Machine-learning estimates, not calculations

F at a site normally held by Si and the F_Si substitutional defect side by side in 3C-SiC in F-43m was studied in surrogate HSE06 (remark: shallow levels aren't counted), where its +4/+3 level, VBM-referenced equals 0.24 eV. Within estimated HSE06, Ga on Hf's site next to interstitial H in Hf0.5Zr0.5O2 in hafnia's polar orthorhombic form, with Hf and Zr in alternate (001) planes (remark: shallow levels aren't counted) is found to have a thermodynamic charge transition level (+1/0) from the valence band of 0.55 eV. Within ML-HSE06 hybrid DFT, a phosphorus substitutional on silicon complexed with a vanadium substitutional on germanium in zinc-blende SiGe (an ordered alloy) (remark: shallow levels aren't counted) is found to have a transition level above valence band (+2/0) of 0.06 eV. Within ML-estimated HSE06, Br on O's site next to Ga on In's site in bixbyite In2O3 in Ia-3 (remark: shallow levels aren't counted) is found to have a location of ε(+3/+1) above the valence band edge of 0.45 eV. Within ML-HSE06, a complex of arsenic in place of one silicon atom and scandium substituting for silicon in quartz (SiO2) in P3221 (remark: shallow levels aren't counted) is found to have a E(+1/0) − E_VBM of 0.56 eV. Within ML-HSE06, a vacancy on the N sublattice as a nearest neighbour of a single Sr atom replacing B in h-BN (remark: shallow levels aren't counted) is found to have a ε(+2/+1) − E_V of 0.12 eV. Within estimated HSE06, Be on the Si site paired with Be substituting for Si in Si2N2O in Cmc21 (remark: shallow levels aren't counted) is found to have a thermodynamic charge transition level (-1/-2) from the valence band of 2.07 eV. Within estimated HSE06, Mo on Ga's site next to interstitial Li in wurtzite GaN (remark: shallow levels aren't counted) is found to have an energy of the +2/+1 transition above the valence band top of 1.98 eV. A nearest-neighbor pair of a Cr_i interstitial and Mn in place of one Ga atom in β-Ga2O3 was studied in estimated HSE06 (remark: shallow levels aren't counted), where its transition level above valence band (+1/0) equals 3.18 eV. Within ML-predicted HSE06, titanium replacing a gallium atom beside sulfur in place of one arsenic atom in zinc-blende GaAs (remark: shallow levels aren't counted) is found to have a location of ε(+2/+1) above the valence band edge of 0.12 eV. N on O's site next to a vacancy of O in ceria (CeO2) in Fm-3m was studied in ML-predicted HSE06 (remark: shallow levels aren't counted), where its position of the +4/+1 level above the VBM equals 1.44 eV. The P_Si-Zr_Si complex in hafnon (HfSiO4) was studied in ML-predicted HSE06 (remark: shallow levels aren't counted), where its -1/-3 level relative to the VBM equals 6.42 eV. Within estimated HSE06, the Hf_Al-Cu_i pair in rhombohedral LaAlO3 in R-3c (remark: shallow levels aren't counted) is found to have a E(+3/+2) − E_VBM of 2 eV. A Br_O substitution next to Fe at a Sr site in tetragonal SrTiO3 was studied in ML-predicted HSE06 (remark: shallow levels aren't counted), where its +4/+2 ionization level above the VBM equals 0.48 eV. Te on O's site next to interstitial Li in rutile SnO2 in P42/mnm was studied in estimated HSE06 (remark: shallow levels aren't counted), where its transition level above valence band (+7/+5) equals 0.17 eV. Sn on C's site next to interstitial Fe in diamond was studied in ML-predicted HSE06 (remark: shallow levels aren't counted), where its thermodynamic +2/+1 level above the valence band equals 1.04 eV. The Na_Al-Mn_i complex in wurtzite AlN was studied in ML-predicted HSE06 (remark: shallow levels aren't counted), where its ε(+1/0) − E_V equals 1.52 eV. Within surrogate HSE06, Ti substituting for Al paired with the Li-on-Al substitution at nearest-neighbour distance in sapphire (Al2O3) (remark: shallow levels aren't counted) is found to have a -1/-2 charge-state transition energy above the VBM of 5.17 eV. The 1NN complex of the N_O substitutional defect with the Fe_Si substitutional defect in zircon, ZrSiO4 was studied in ML-predicted HSE06 (remark: shallow levels aren't counted), where its transition level for +4/+3 relative to the VBM equals 1.04 eV. Within ML-estimated HSE06, Si substituting for Hf paired with an extra, interstitial Cr atom in monoclinic HfO2 (remark: shallow levels aren't counted) is found to have a transition level above valence band (+1/0) of 3.7 eV. An extra Mn atom between lattice sites paired with the Co interstitial at nearest-neighbour distance in silicon was studied in surrogate HSE06 (remark: shallow levels aren't counted), where its thermodynamic charge transition level (+1/0) from the valence band equals 0.81 eV. Sr on Zr's site next to interstitial Co in monoclinic ZrO2 in P21/c was studied in ML-HSE06 (remark: shallow levels aren't counted), where its location of ε(+3/+1) above the valence band edge equals 0.64 eV. Within ML-predicted HSE06, a single Mn interstitial next to one Cd atom in place of a host Ga atom in zinc-blende GaP (remark: shallow levels aren't counted) is found to have a 0/-1 charge-state transition energy above the VBM of 1.72 eV. Within ML-estimated HSE06, B substituting for In paired with a Ga_P substitution in zinc-blende InP (remark: shallow levels aren't counted) is found to have a position of the 0/-1 level above the VBM of 0.92 eV. Within ML-predicted HSE06, a complex of C at an interstitial site and a single Si atom replacing Sc at nearest-neighbour separation in cubic Sc2O3 in Ia-3 (remark: shallow levels aren't counted) is found to have a transition level above valence band (-1/-3) of 5.37 eV. A nearest-neighbor pair of Y substituting for W and an O atom occupying a S site in 2H-WS2 in P63/mmc was studied in surrogate HSE06 (remark: shallow levels aren't counted), where its thermodynamic charge transition level (0/-1) from the valence band equals 0.21 eV. Within ML-estimated HSE06, Sc at a Ge site paired with an O atom at an interstitial site in rutile GeO2 in P42/mnm (remark: shallow levels aren't counted) is found to have a thermodynamic +1/0 level above the valence band of 0.6 eV. A Fe atom at an interstitial site next to a H atom at an interstitial site in rock-salt MgO was studied in ML-estimated HSE06 (remark: shallow levels aren't counted), where its energy of the +2/+1 transition above the valence band top equals 3.62 eV. Ge at a site normally held by In as a nearest neighbour of C on the In sublattice in CuAu-I ordered InGaAs2 in P-4m2 (an ordered alloy) was studied in ML-HSE06 (remark: shallow levels aren't counted), where its energy of the +2/+1 transition above the valence band top equals 0.6 eV.